Surrogate-model predictions

Formula, Space group, System, Functional, Migration barrier [eV]
SiGe, F-43m, "C migration by the interstitial mechanism, ordered zinc-blende, charge +2", ML-estimated r2SCAN, 0.81
rhombohedral YOF, R-3m, "migration of the B interstitial, singly positive", estimated r2SCAN, 1.07
monoclinic HfO2, P21/c, "migration of the Y interstitial, triply positive", ML-predicted r2SCAN, 2.32
ordered crystalline InGaZnO4, P2/m, "migration of the W interstitial, doubly positive", ML-predicted r2SCAN, 1.15
orthorhombic YF3, Pnma, "migration of the Be interstitial, doubly positive", surrogate HSE06, 0.81
GaN, P63mc, "P migration by the vacancy mechanism, wurtzite, on Ga's site, paired with a vacancy of Ga, charge -3", ML-estimated r2SCAN, 3.07
bixbyite Sc2O3, Ia-3, "migration of the N interstitial, singly positive", ML-r2SCAN, 1.57
Si, -, "migration of the N interstitial, net charge 0", surrogate r2SCAN, 1.01
AlAs, F-43m, "N migration by the vacancy mechanism, zinc-blende, on As's site, paired with a vacancy of As, charge +1", surrogate r2SCAN, 2.68
Ge, -, "Ga–vacancy pair moving on the Ge sublattice, net charge 0", ML-r2SCAN, 0.92
ZrN, Fm-3m, "B migration by the vacancy mechanism, rock-salt, on Zr's site, paired with a vacancy of Zr", ML-predicted r2SCAN, 3.11
zircon-type ZrSiO4, I41/amd, "migration of the Ga interstitial, triply positive", estimated HSE06, 0.31
Cu2O, Pn-3m, "S migration by the interstitial mechanism, cuprite, charge +2", surrogate r2SCAN, 0.75
rhombohedral LaAlO3, R-3c, "migration of the In interstitial, singly positive", ML-estimated r2SCAN, 1.12
corundum Al2O3, R-3c, "migration of the Zn interstitial, net charge 0", ML-predicted r2SCAN, 1.46
CdTe, -, "migration of the Zr interstitial, net charge +4", ML-HSE06, 1.49
BeO, P63mc, "Ge migration by the interstitial mechanism, wurtzite, charge 0", estimated r2SCAN, 0.92
SiC, P63mc, "Sn migration by the vacancy mechanism, 4H, on Si's site, paired with a vacancy of Si, charge +2", ML-predicted HSE06, 6.86
bixbyite Y2O3, Ia-3, "S–vacancy pair moving on the O sublattice, doubly positive", estimated HSE06, 1.85
GeO2, P3121, "N migration by the interstitial mechanism, α-quartz, charge +1", ML-r2SCAN, 1.37
bixbyite In2O3, Ia-3, "Nb–vacancy pair moving on the In sublattice, singly negative", ML-predicted r2SCAN, 3.09
fluorite-type CaF2, Fm-3m, "S–vacancy pair moving on the F sublattice, net charge 0", estimated r2SCAN, 1.81
ZnTe, -, "migration of the C interstitial, net charge 0", ML-predicted r2SCAN, 0.56
hexagonal BN, P63/mmc, "migration of the I interstitial, triply positive", surrogate r2SCAN, 0.78
WC-type TaN, P-6m2, Cu–vacancy pair moving on the N sublattice, ML-estimated r2SCAN, 4.63
rock-salt TaC, Fm-3m, Zr–vacancy pair moving on the C sublattice, ML-predicted r2SCAN, 4.5
fluorite-type NiSi2, Fm-3m, O–vacancy pair moving on the Ni sublattice, ML-estimated r2SCAN, 2.54
SiO2, P3221, "Sr migration by the interstitial mechanism, α-quartz, charge +2", ML-predicted r2SCAN, 0.38
tetragonal SrTiO3, I4/mcm, "migration of the Ni interstitial, net charge 0", estimated r2SCAN, 1.22
ordered zinc-blende In0.5Ga0.5As, P-4m2, "migration of the Ru interstitial, singly positive", ML-predicted r2SCAN, 0.61
Si3N4, P63/m, "P migration by the interstitial mechanism, β-phase, charge 0", ML-estimated r2SCAN, 0.59
monoclinic ZrO2, P21/c, "C–vacancy pair moving on the O sublattice, doubly negative", ML-predicted r2SCAN, 2.83